compound  space group  method  remark  highest-frequency Γ mode without LO–TO splitting [cm-1]
trigonal NiSbVO₆  P-31c  ML-r²SCAN+U  without LO-TO splitting  745